Surrogate-model predictions

## rhodium (111) on top of dimolybdenum carbide (110)
ML-estimated r2SCAN+rVV10 results
remark: this method has passed no lab check, and failed one on pairs that react
work of separation (WoS): 4.66 J/m²